Estimated by a model fitted to DFT

| Crystal | Case | Method | Remark | Transition level below conduction band (+4/+2) [eV] |
|---|---|---|---|---|
| sapphire (Al2O3) | complex formed by the Al self-interstitial and a Ge substitutional on Al | estimated HSE | shallow levels aren't counted | 4.84 |